Calculated results with some random noise added

{"compound": "zinc-blende GaAs", "system": "Ga_As-Li_i pair", "method": "approximate HSE06", "neutral complex dissociation energy [eV]": 1.42}
{"compound": "hexagonal GaN", "system": "carbon substituting for gallium paired with substitutional carbon on the gallium sublattice", "method": "approximate HSE06", "E(+2/+1) − E_VBM [eV]": 2.96}
{"compound": "InGaZnO4", "space_group": "P2/m", "system": "Hf on the In sublattice with Zn at a site normally held by Ga as its nearest neighbour, an ordered alloy", "method": "approximate HSE06", "binding energy, neutral complex from neutral partners [eV]": 2.65}
{"compound": "Hf0.5Zr0.5O2 in hafnia's polar orthorhombic form, with Hf and Zr in alternate (001) planes", "system": "substitutional W on the Hf sublattice paired with a missing O atom", "method": "approximate HSE06", "remark": "some electrons of W_Hf–v_O(-3) may be the host's own", "location of ε(-2/-3) above the valence band edge [eV]": 5.07}
{"compound": "3C-SiC", "space_group": "F-43m", "system": "B on Si's site next to P on Si's site", "method": "approximate HSE06", "binding energy associated with B_Si(-1) + P_Si(+1) → B_Si–P_Si(0) [eV]": 0.63}
{"compound": "alpha-quartz SiO2", "system": "B substituting for Si with Al substituting for Si as its nearest neighbour", "method": "approximate HSE06", "Fermi-level-dependent binding energy at the conduction band's bottom [eV]": -1.11}
{"compound": "monoclinic HfO2", "system": "single O vacancy adjacent to the Ba-on-Hf substitution", "method": "approximate HSE06", "binding energy (positive if they attract) (Ba_Hf(-2) + v_O(+2) → Ba_Hf–v_O(0)) [eV]": 3.5}
{"compound": "monoclinic ZrO2", "system": "La on Zr's site next to Sc on Zr's site", "method": "approximate HSE06", "remark": "the host may rearrange around La_Zr–Sc_Zr(+1); a lower state of La_Zr–Sc_Zr(+1) may be missing; the host may rearrange around La_Zr–Sc_Zr(0)", "E(+1/0) − E_VBM [eV]": 0.81}